Machine-learning estimates, not calculations

Within ML-estimated r²SCAN+rVV10, Ir₂P (111) [Fm-3m] with a PdCoO₂ (01-12) [R-3m] overlayer is found to have a W_sep of 2.15 J m⁻².
P4/mbm Nb3B2(100) on Fm-3m Au(110) was studied in ML-estimated r²SCAN+rVV10, where its W_sep equals 3.5 J m⁻².
I4/mmm Pr2O2Te(103) on R3m GeTe(11-20) was studied in ML-estimated r²SCAN+rVV10, where its W_sep equals 0.62 J m⁻².
Y₅Si₃ (0001) [P6₃/mcm] with an In (101) [I4/mmm] overlayer was studied in ML-estimated r²SCAN+rVV10, where its W_sep equals 2.26 J m⁻².
Li(110) on Nb2C(0001) (anti-CdI2 structure) was studied in ML-estimated r²SCAN+rVV10 (remark: this method has passed no lab check, and failed one on pairs that react), where its W_sep equals 2.29 J m⁻².
Al (110) [Fm-3m] with a MoSi₂ (001) [I4/mmm] overlayer was studied in ML-estimated r²SCAN+rVV10, where its W_sep equals 2.41 J m⁻².
Within ML-estimated r²SCAN+rVV10, P63/mcm Y5Ge3(10-10) on Cmcm Fe3Al2Si4(001) is found to have a W_sep of 3.04 J m⁻².
GdInO₃ (10-10) [P6₃cm] with a Ti₃AlC (100) [Pm-3m] overlayer was studied in ML-estimated r²SCAN+rVV10 (remark: this method failed a lab check: work of separation), where its W_sep equals 2.67 J m⁻².
I4/mmm In(101) on Fm-3m TbAs(100) was studied in ML-estimated r²SCAN+rVV10, where its W_sep equals 0.84 J m⁻².
AlGaAs₂ (100) [P-4m2] [zincblende (110)] with an YNiSb (110) [F-43m] overlayer was studied in ML-estimated r²SCAN+rVV10, where its W_sep equals 1.46 J m⁻².
CuSbS₂ (001) [Pnma] with a Ba₃SnO (100) [Pm-3m] overlayer was studied in ML-estimated r²SCAN+rVV10 (remark: this method failed a lab check: work of separation), where its W_sep equals 1.75 J m⁻².
Ti₂AlC (0001) [P6₃/mmc] with a MgAu (111) [Pm-3m] overlayer was studied in ML-estimated r²SCAN+rVV10, where its W_sep equals 3.23 J m⁻².
P4/mmm FeNi(101) on R-3m ScAlCO(10-11) was studied in ML-estimated r²SCAN+rVV10 (remark: this method failed a lab check: work of separation), where its W_sep equals 2.14 J m⁻².
Within ML-estimated r²SCAN+rVV10, LaOF (001) [P4/nmm] with a CdS (100) [F-43m] overlayer is found to have a W_sep of 0.96 J m⁻².
SiS₂ (010) [Ibam] with a CdSe (100) [F-43m] overlayer was studied in ML-estimated r²SCAN+rVV10, where its W_sep equals 0.18 J m⁻².
MnO (100) [Fm-3m] with a Co₂FeAl (110) [Fm-3m] overlayer was studied in ML-estimated r²SCAN+rVV10 (remark: this method failed a lab check: work of separation), where its W_sep equals 1.43 J m⁻².
Within ML-estimated r²SCAN+rVV10, Ar (110) [Fm-3m] with a SrHg (100) [Pm-3m] overlayer (remark: this method failed a lab check: work of separation) is found to have a W_sep of 0.12 J m⁻².
Cu(111) on Si2N2O(110) (sinoite structure) was studied in ML-estimated r²SCAN+rVV10 (remark: this method failed its lab check), where its W_sep equals 1.67 J m⁻².
Within ML-estimated r²SCAN+rVV10, the Ni (001)/Si-ended W5Si3-type Mo₅Si₃ (110) interface (remark: this method has passed no lab check, and failed one on pairs that react) is found to have a W_sep of 4.57 J m⁻².
Within ML-estimated r²SCAN+rVV10, Pm-3m YAg(110) on P4/mbm Ta3B2(110) is found to have a W_sep of 3.4 J m⁻².
TiRu (111) [Pm-3m] with a Pd (111) [Fm-3m] overlayer was studied in ML-estimated r²SCAN+rVV10, where its W_sep equals 4.8 J m⁻².
Within ML-estimated r²SCAN+rVV10, TiC (100) [Fm-3m] with a TbHg (110) [Pm-3m] overlayer is found to have a W_sep of 2.34 J m⁻².
NaCl (100) [Fm-3m] with a Be (10-11) [P6₃/mmc] overlayer was studied in ML-estimated r²SCAN+rVV10 (remark: this method failed a lab check: work of separation), where its W_sep equals 0.34 J m⁻².
Within ML-estimated r²SCAN+rVV10, LaGa₂ (0001) [P6/mmm] with a Co (0001) [P6₃/mmc] overlayer is found to have a W_sep of 3.47 J m⁻².